Rough figures, taken from calculations and perturbed at random.

Density functional theory with approximate r²SCAN (VASP, relaxed) puts the shift of the electron barrier for Ga_Si at the a-Ti₀.₅₀(Si,Ge)0.50/Si₀.₅Ge₀.₅ contact (sample 4, plane 3, site 1, neighbours: 3 Ge, 1 Si) at about 0.20 eV.
The approximate HSE06 + SOC data give the hole barrier from the first layer into the second for Ge/AlAs0.375P0.625 on Ge(110) as about 1.64 eV.
Approximate r²SCAN+rVV10 with HSE06 band edges predicts the hole barrier from the lower sheet into the upper for ZrS3 on GeH (remark: unreliable, as it has next to no gap; this method failed a lab check: barrier for holes) to be about 1.21 eV.
Approximate r²SCAN+rVV10 with HSE06 band edges puts the electron barrier for monoclinic MoO₂(010) deposited on rhombohedral MoS₂(0001) (remark: this method failed a lab check: a barrier's change between two metals on one substrate) at about 0.5 eV.
Approximate HSE06 metastable transition level above valence band (-3/-4) for Ge on Al's site next to Ge on Al's site in α-Al2O3 (R-3c) (remark: some electrons of Ge_Al–Ge_Al(-4) may be the host's own): about 8.02 eV.
For Mg replacing Ga or In at the interface of In₀.₂₅Ga₀.₇₅N grown on GaN(0001) (2.85×10¹⁴ atoms/cm²), we find the approximate r²SCAN energy relative to the main interface site (in place of Ga, in the fifth atomic layer of GaN) to be about 0.15 eV.
According to approximate HSE06, the binding energy (positive if they attract) (In_Ga(0) + Li_Ga(-1) → In_Ga–Li_Ga(-1)) for the In_{Ga}–Li_{Ga} complex in beta-Ga₂O₃ equals -0.03 eV.
Going by approximate r²SCAN, the activation energy of diffusion for Re migration by the vacancy mechanism in Co (P63/mmc, hcp, on Co's site, paired with a vacancy of Co) should be 2.50 eV.
